| Compound | Symmetry | Functional | Remark | Lower limit of lattice thermal conductivity [W/(m K)] |
|---|---|---|---|---|
| tetragonal Ge₂Ir₃PtZn₄ | P-4m2, tetragonal | ML-r2SCAN | probably metallic, and in good metals electrons carry most of the heat | 0.787 |